{"compound": "Ta3Hf on top of ZrO2", "method": "ML-DFT-r2SCAN", "remark": "a learned potential made the glass; this method failed a lab check", "effective work function [eV]": 3.83}
{"compound": "W3Os on top of ZrO2", "method": "ML-DFT-r2SCAN", "remark": "a learned potential made the glass; this method failed a lab check", "effective work function [eV]": 4.13}